According to ML-r²SCAN, a dilute Cr solute in Ta (Im-3m) has a solution energy relative to the elemental solute of 0.47 eV.
At the ML-r²SCAN level, a dilute Ge solute in Nb (Im-3m) shows a solution energy relative to the elemental solute of -1.02 eV.
According to ML-r²SCAN, strontium dissolved at low concentration in fcc Co has a solution energy relative to the elemental solute of 4.65 eV.
According to ML-r²SCAN, scandium dissolved at low concentration in Sn (I41/amd) has a solution energy relative to the elemental solute of -0.62 eV.
According to ML-r²SCAN, cobalt dissolved at low concentration in Rh has a solution energy relative to the elemental solute of 0.16 eV.
According to ML-r²SCAN, a dilute Ag solute in Ge (Fm-3m) has a solution energy relative to the elemental solute of 1.12 eV.
At the ML-r²SCAN level, silver dissolved at low concentration in Ru (P63/mmc) shows a solution energy relative to the elemental solute of 2.03 eV.
According to ML-r²SCAN, a dilute Si solute in Ag (Fm-3m) has a solution energy relative to the elemental solute of 0.88 eV.
According to ML-r²SCAN, indium dissolved at low concentration in Pd has a solution energy relative to the elemental solute of -2.00 eV.
According to ML-r²SCAN, lanthanum dissolved at low concentration in Al (P63/mmc) has a solution energy relative to the elemental solute of 0.24 eV.
According to ML-r²SCAN, cobalt dissolved at low concentration in Zr (P63/mmc) has a solution energy relative to the elemental solute of 1.00 eV.
At the ML-r²SCAN level, a dilute In solute in W (Im-3m) shows a solution energy relative to the elemental solute of 1.98 eV.
According to ML-r²SCAN, platinum dissolved at low concentration in bcc Ba has a solution energy relative to the elemental solute of -1.10 eV.
At the ML-r2SCAN+rVV10 level, manganese dissolved at low concentration in P (R-3m) shows a solution energy relative to the elemental solute of 0.17 eV.